These calculated values have been blurred a little, so none is exact.

As for H as an interstitial at the interface of In0.5Al0.5P on In0.5Ga0.5P(001) (1.55×10¹⁴ per cm²), the partition energy in In<sub>0.5</sub>Al<sub>0.5</sub>P relative to In<sub>0.5</sub>Ga<sub>0.5</sub>P with approximate DFT-HSE06 comes out at 0.1 eV.
The predicted partition energy in AlAs relative to GaAs for Zn substituting for Al or Ga at the AlAs/GaAs(001) interface (1.56×10¹⁴ cm⁻²), using approximate DFT-HSE06, is 0.34 eV.
The partition energy in Al<sub>0.25</sub>Ga<sub>0.75</sub>As relative to GaAs that approximate DFT-r2SCAN assigns to Mg in place of Al or Ga at the interface of Al0.25Ga0.75As on GaAs(001) (1.56×10¹⁴ per cm²) is 0.0 eV.
Note that the approximate DFT-HSE06 partition energy in In<sub>0.5</sub>Al<sub>0.5</sub>As relative to In<sub>0.5</sub>Ga<sub>0.5</sub>As for Mg_Al, Mg_Ga or Mg_In at the In<sub>0.5</sub>Al<sub>0.5</sub>As/In<sub>0.5</sub>Ga<sub>0.5</sub>As(001) interface (1.44×10¹⁴ cm⁻²) is about 0.1 eV.
In this work, the partition energy in In<sub>0.5</sub>Al<sub>0.5</sub>As relative to In<sub>0.5</sub>Ga<sub>0.5</sub>As for Fe in place of Al, Ga or In at the interface of In0.5Al0.5As on In0.5Ga0.5As(001) (1.44×10¹⁴ per cm²) at the approximate DFT-HSE06 level is 0.11 eV.
System: Fe substituting for Ga or In at the In<sub>0.25</sub>Ga<sub>0.75</sub>As/GaAs(001) interface (1.56×10¹⁴ cm⁻²); functional: approximate DFT-HSE06; partition energy in In<sub>0.25</sub>Ga<sub>0.75</sub>As relative to GaAs: about -0.2 eV.
Question: For the Ge/Si<sub>0.25</sub>Ge<sub>0.75</sub>(001) heterojunction with an interfacial Ge or Si atom replaced by Se (1.59×10¹⁴ cm⁻²) (remark: the alloy is an ordered stand-in), what is the dopant energy in bulk Ge relative to bulk Si<sub>0.25</sub>Ge<sub>0.75</sub> in approximate DFT-r2SCAN? Answer: 0.0 eV.
For Mg substituting for Al or Ga at the Al<sub>0.25</sub>Ga<sub>0.75</sub>N/GaN(0001) interface (2.85×10¹⁴ cm⁻²), approximate DFT-HSE06 gives the partition energy in Al<sub>0.25</sub>Ga<sub>0.75</sub>N relative to GaN as about 0.02 eV.
Turning to Bi in place of As at the interface of In0.5Al0.5As on In0.5Ga0.5As(001) (1.44×10¹⁴ per cm²), the approximate DFT-HSE06 partition energy in In<sub>0.5</sub>Al<sub>0.5</sub>As relative to In<sub>0.5</sub>Ga<sub>0.5</sub>As amounts to about 0.13 eV.
In the approximate DFT-r2SCAN description of Sc substituting for Ga or In at the In<sub>0.5</sub>Ga<sub>0.5</sub>P/GaAs(001) interface (1.56×10¹⁴ cm⁻²), the partition energy in In<sub>0.5</sub>Ga<sub>0.5</sub>P relative to GaAs is about -0.47 eV.
We report the approximate DFT-r2SCAN partition energy in In<sub>0.25</sub>Ga<sub>0.75</sub>As relative to GaAs for Cd substituting for Ga or In at the In<sub>0.25</sub>Ga<sub>0.75</sub>As/GaAs(001) interface (1.56×10¹⁴ cm⁻²) as -0.25 eV.
With exchange and correlation described by approximate DFT-HSE06, the transfer energy from bulk Si to bulk Ge for the Ge/Si(111) heterojunction with Bi on an interfacial Ge or Si site (1.95×10¹⁴ cm⁻²) is about 0.16 eV.
The table lists the approximate DFT-r2SCAN site energy inside GaP with respect to that inside Si for interstitial O at the GaP/Si(001) interface (1.69×10¹⁴ cm⁻²) as 1.5 eV.
We consider Be substituting for Al or Ga at the Al<sub>0.25</sub>Ga<sub>0.75</sub>N/GaN(0001) interface (2.85×10¹⁴ cm⁻²), for which the approximate DFT-r2SCAN partition energy in Al<sub>0.25</sub>Ga<sub>0.75</sub>N relative to GaN is 0.05 eV.
Note on the copper interstitial at the interface between In<sub>0.5</sub>Al<sub>0.5</sub>P and the In<sub>0.5</sub>Ga<sub>0.5</sub>P(001) substrate (1.55×10¹⁴ cm⁻²): partition energy in In<sub>0.5</sub>Al<sub>0.5</sub>P relative to In<sub>0.5</sub>Ga<sub>0.5</sub>P with approximate DFT-HSE06 is -0.08 eV.
Entry for B in place of Ge or Si at the interface of Si0.5Ge0.5 on Si(001) (1.69×10¹⁴ per cm²) (remark: the alloy is an ordered stand-in): approximate DFT-r2SCAN site energy inside Si<sub>0.5</sub>Ge<sub>0.5</sub> with respect to that inside Si = about -0.1 eV.
The partition energy in Al<sub>0.5</sub>Ga<sub>0.5</sub>As relative to GaAs obtained with approximate DFT-r2SCAN for the fluorine interstitial at the interface between Al<sub>0.5</sub>Ga<sub>0.5</sub>As and the GaAs(001) substrate (1.56×10¹⁴ cm⁻²) is about -0.9 eV.
